Output of a DFT surrogate for possibly hypothetical materials:

Compound, Symmetry, Method, ħω_p [eV]
Sc5CuOsAu3, R3m, ML-r2SCAN, 4.26